Surrogate-model predictions

{"compound": "α-Al2O3", "space_group": "R-3c", "system": "W_Al-Zr_Al pair", "method": "ML-estimated HSE06", "binding energy of the complex formed via W_Al(-2) + Zr_Al(0) → W_Al–Zr_Al(-2) [eV]": 1.81}
{"compound": "4H-SiC", "system": "single Mg atom replacing Si and the Se-on-Si substitution on neighbouring sites", "method": "surrogate HSE06", "binding energy, neutral complex from neutral partners [eV]": 4.31}
{"compound": "ferroelectric orthorhombic HfO2", "system": "complex of a Sc_Hf substitution and Te replacing an O atom", "method": "ML-predicted HSE06", "remark": "shallow levels aren't counted", "ε(-1/-3) referenced to the valence band edge [eV]": 5.76}